Machine-learning estimates, not calculations

Within ML-predicted r2SCAN+rVV10, Sc(0001) deposited on Ti-terminated Ti3AlC2(0001) (remark: this method has passed no lab check, and failed one on pairs that react) is found to have a work of separation W_sep of 3.11 J m-2.